Calculated results with some random noise added

approximate HSE06 predicts that a nearest-neighbor pair of the O vacancy and Zn in place of one In atom in bixbyite In2O3 has a complex binding energy with E_F at mid-gap of 1.25 eV. approximate HSE06 gives interstitial oxygen paired with interstitial oxygen in cubic Y2O3 (Ia-3) an energy lowering upon pairing, O_i(0) + O_i(0) → O_i–O_i(0) of -0.23 eV. approximate HSE06 predicts that boron on the nitrogen site next to substitutional carbon on the nitrogen sublattice in bulk hexagonal BN (remark: B_N–C_N(+3) may not be converged; B_N(+1) may not be converged) has a binding energy (positive if they attract) (B_N(+1) + C_N(+1) + h⁺ → B_N–C_N(+3)) of 1.87 eV. approximate HSE06 gives a vacancy of Mg next to a vacancy of Mg in rock-salt MgO a binding energy of the -2 complex of 0.6 eV. approximate HSE06 predicts that a complex of Ga at a Zr site and La in place of one Zr atom in monoclinic ZrO2 (remark: the host may rearrange around Ga_Zr–La_Zr(0)) has a binding energy (positive if they attract) (Ga_Zr(0) + La_Zr(0) → Ga_Zr–La_Zr(0)) of 2.19 eV. approximate HSE06 predicts that the Sn_Si-H_i complex in α-quartz SiO2 has a fixed-charge binding energy (q = 0) of 1.52 eV. approximate HSE06 gives La on the Zr site beside an Al_Si substitution in zircon, ZrSiO4 a fixed-charge binding energy for Al_Si(0) + La_Zr(-1) → Al_Si–La_Zr(-1) of 0.13 eV. approximate HSE06 gives a nearest-neighbor pair of an Y_Al substitution and B in place of one Al atom in wurtzite AlN an association energy for B_Al(0) + Y_Al(0) → B_Al–Y_Al(0) of 0.07 eV. approximate HSE06 predicts that N on Ge's site next to Sb on Ge's site in germanium has a neutral complex dissociation energy of 1.69 eV. approximate HSE06 predicts that an O atom at an interstitial site beside C replacing an Al atom in α-Al2O3 (remark: some electrons of C_Al–O_i(-5) may be the host's own; C_Al–O_i(-5) may not be converged; the host may rearrange around C_Al(-3)) has a complex binding energy for total charge -5 of -0.15 eV. approximate HSE06 predicts that vanadium (V, which isn't a vacancy) on Si's site next to interstitial C in 4H-SiC (P63mc) has a pair binding energy (isolated defects minus complex) for $\mathrm{vanadium_{Si}}$ (q = +1) + $\mathrm{C_{i}}$ (q = +2) ⇌ ($\mathrm{vanadium_{Si}}$-$\mathrm{C_{i}}$) (q = +3) of 0.68 eV. approximate HSE06 gives a complex of substitutional carbon on the oxygen sublattice and a calcium atom occupying a hafnium site in monoclinic HfO2 a binding energy associated with C_O(-1) + Ca_Hf(-2) → C_O–Ca_Hf(-3) of -0.51 eV.